Estimates for ideal, clean interfaces

Q: What does estimated r2SCAN+rVV10 give for a hexagonal Nb3S4(10-10)/orthorhombic Ca3GeO(121) junction (remark: this method failed a lab check: work of separation)?
A: The work of separation W_sep is 1.47 J m⁻².

Q: What does estimated r2SCAN+rVV10 give for a cubic Nb(110)/cubic LaMg2(111) junction?
A: The work of separation W_sep is 2.56 J m⁻².

Task: estimate the estimated r2SCAN+rVV10 result for P-6m2 NbN(10-12) on P-421c Pd4Se(100).
Answer: work of separation W_sep 4.43 J m⁻²

Task: estimate the estimated r2SCAN+rVV10 result for a cubic Cr(110)/rhombohedral Sb(0001) junction.
Answer: work of separation W_sep 1.6 J m⁻²

Q: What does estimated r2SCAN+rVV10 give for Pm-3m SrTl(111) on Pm-3m YPt3(110)?
A: The work of separation W_sep is 3.03 J m⁻².

Q: What does estimated r2SCAN+rVV10 give for a cubic PbF2(110)/trigonal SrMg2Bi2(0001) junction?
A: The work of separation W_sep is 0.95 J m⁻².

Q: What does estimated r2SCAN+rVV10 give for a hexagonal Tm(0001)/cubic TaN(100) junction?
A: The work of separation W_sep is 3.02 J m⁻².

Q: What does estimated r2SCAN+rVV10 give for a rhombohedral LaAlO3(01-12)/tetragonal BiOCl(001) junction?
A: The work of separation W_sep is 0.44 J m⁻².

Task: estimate the estimated r2SCAN+rVV10 result for a hexagonal Sc5Ge3(10-10)/cubic CoAl(110) junction.
Answer: work of separation W_sep 3.38 J m⁻²

Task: estimate the estimated r2SCAN+rVV10 result for P63/mmc AgCoO2(0001) on R-3c AlF3(01-12).
Answer: work of separation W_sep 0.42 J m⁻²

Q: What does estimated r2SCAN+rVV10 give for a cubic V3Sn(100)/tetragonal TaO2(100) junction?
A: The work of separation W_sep is 2.62 J m⁻².

Task: estimate the estimated r2SCAN+rVV10 result for Fm-3m LaMg3(110) on Fm-3m Ni(110).
Answer: work of separation W_sep 3.38 J m⁻²

Q: What does estimated r2SCAN+rVV10 give for an orthorhombic Co2Si(001)/orthorhombic SrH2(100) junction (remark: this method failed a lab check: work of separation)?
A: The work of separation W_sep is 1.59 J m⁻².

Q: What does estimated r2SCAN+rVV10 give for a hexagonal CdBr2(0001) [4H polytype]/cubic ZnSe(111)B junction?
A: The work of separation W_sep is 0.3 J m⁻².

Q: What does estimated r2SCAN+rVV10 give for Fm-3m YB12(110) on Fm-3m PbTe(110) (remark: this method failed a lab check: work of separation)?
A: The work of separation W_sep is 1.2 J m⁻².

Task: estimate the estimated r2SCAN+rVV10 result for a monoclinic Ta2Se3(10-1)/cubic C(110) junction (remark: this method failed a lab check: work of separation).
Answer: work of separation W_sep 1.25 J m⁻²

Task: estimate the estimated r2SCAN+rVV10 result for Li(110) deposited on S-terminated Ti2SC(0001) (211 MAX structure) (remark: this method has passed no lab check, and failed one on pairs that react).
Answer: work of separation W_sep 2.94 J m⁻²

Q: What does estimated r2SCAN+rVV10 give for a hexagonal ZrB2(0001)/cubic YPt2(111) junction?
A: The work of separation W_sep is 4.95 J m⁻².

Q: What does estimated r2SCAN+rVV10 give for Cmcm Nb2B3(010) on I4/mmm Rb2CaH4(001) (remark: this method failed a lab check: work of separation)?
A: The work of separation W_sep is 0.55 J m⁻².

Task: estimate the estimated r2SCAN+rVV10 result for P6422 TaSi2(10-10) on P63/mmc PdTe(10-10).
Answer: work of separation W_sep 2.1 J m⁻²

Task: estimate the estimated r2SCAN+rVV10 result for a cubic VIr3(100)/orthorhombic HfSi(110) junction.
Answer: work of separation W_sep 4.83 J m⁻²

Task: estimate the estimated r2SCAN+rVV10 result for a tetragonal Hf2Si(101)/orthorhombic CaCl2(100) junction (remark: this method failed a lab check: work of separation).
Answer: work of separation W_sep 0.83 J m⁻²

Q: What does estimated r2SCAN+rVV10 give for C2/c BiVO4(010) on R-3m B6O(01-12)?
A: The work of separation W_sep is 3.24 J m⁻².

Task: estimate the estimated r2SCAN+rVV10 result for a cubic Nb3Sn(111)/rhombohedral GeSb2Te4(0001) junction (remark: this method failed a lab check: work of separation).
Answer: work of separation W_sep 2.35 J m⁻²